Estimates, from a fitted model

compound | ML-estimated band gap [eV]
Cs2NaI3 (Pnma): 5.40
C₈H₆Br₂Cl₂CuO₄: 2.51
Te₀.₀₆S₂.₉₄C₉NF₉: 2.75
BaFe₂NaO₁₂Sb₃: 2.28
Dy₂TiZn₀.₉₅Mn₀.₀₅O₆: 3.11
Ag₀.₄₂Bi₁.₈₄As₀.₁₆Te₃: 0.23
In₀.₄₉Ga₀.₅₁N: 1.84
GaNaSe₂: 2.93
AgClO7Se2: 3.19
Gd2GeO4: 3.91
Ag(BiO3)2 (P42/mnm): 1.01
rhombohedral Ga₀.₉₇Au₀.₀₃N (R3m, no. 160): 2.60
ReSO: 1.26
trigonal GeTe₃Zr (P3̄1m, no. 162): 0.42
CdGa₃O₅TeTl: 2.49
AgNd2IrO6: 0.47
Si2H3: 3.57
F₂₁Fe₂Ni₃Rb₉: 3.78
NaSb₀.₉₉Ge₀.₀₁: 0.82
monoclinic AsBr₂C₃ (P2₁/c, no. 14): 2.61
Rb3Ta2AsSe11 (Cc): 1.52
S₄SnTl₂Zn: 1.88
TiO₁.₉₅S₀.₀₅: 3.00
Si₀.₈₄Sn₀.₁₆: 0.79